Task: estimate the ML-r2SCAN result for orthorhombic Au9Ca12Ni9Pt4 in No. 64.
Answer: ρ(300 K) 31.6 uOhm cm

Q: What does ML-PBEsol give for orthorhombic Ni2Sb5Sm2 in No. 69?
A: The ρ(300 K) is 46.1 uOhm cm.

Q: What does ML-PBEsol give for orthorhombic Pd5Sb4 in No. 61?
A: The ρ(300 K) is 37.7 uOhm cm.

Q: What does ML-r2SCAN give for tetragonal GaGeHf4 in No. 124?
A: The ρ(300 K) is 33.0 uOhm cm.

Task: estimate the ML-PBEsol+SOC result for tetragonal In8La2Rh in No. 123.
Answer: ρ(300 K) 21.9 uOhm cm

Q: What does ML-r2SCAN give for TaNiIr in C2/m?
A: The ρ(300 K) is 34.3 uOhm cm.

Q: What does ML-r2SCAN give for trigonal B8Hg4Sc2Zr3 in No. 164?
A: The ρ(300 K) is 18.2 uOhm cm.

Q: What does ML-r2SCAN give for tetragonal CaNi2P2 in No. 139?
A: The ρ(300 K) is 15.8 uOhm cm.